Values estimated by a neural network (not first-principles results).

Q: What does ML-r2SCAN+rVV10 give for a Ba₂PCl(101̄4)/xenon difluoride (101) junction (remark: this method failed a lab check)?
A: The work of separation is 2.00 J/m².

Q: What does ML-r2SCAN give for V_O× in Hg₅Ga₆O₁₄ (space group Cmc2₁, orthorhombic) (O-rich chemical potentials)?
A: The defect formation energy is 1.85 eV.

Q: What does ML-r2SCAN with HSE06 band edges give for a Pt₃In/aluminum nitride (101̄0) stack (remark: this method failed a lab check)?
A: The electron barrier is 3.37 eV.

Task: estimate the ML-r2SCAN result for the (101̄) surface of gold(III) phosphate (space group C2/c, monoclinic) (from the bulk band edges).
Answer: ionization energy 8.18 eV

Q: What does ML-RPBE give for the (111) surface of Co₂₁Zr₆Bi₂ (space group Fm3̄m, cubic)?
A: The adsorption energy of H by RPBE is -0.70 eV.

Task: estimate the ML-r2SCAN+rVV10 result for amorphous Bi42Te37S21 (remark: a learned potential made the glass).
Answer: Young's modulus 23.6 GPa

Q: What does ML-HSE06 give for InZrSe₂ (space group P3̄m1, trigonal)?
A: The predicted band gap is 0.00 eV.

Task: estimate the ML-r2SCAN, quasi-harmonic to first order result for Ta₅C₆ (space group P6₃/mcm, hexagonal).
Answer: mean linear thermal expansion at 300 K by r2SCAN 5.4 10⁻⁶/K